Estimates for ideal, clean interfaces

TaC(100) (Fm-3m) on GaO2H(100) (Pnma)
functional: ML-predicted r2SCAN+rVV10
remark: this method failed a lab check: work of separation
work of separation: 0.6 J/m²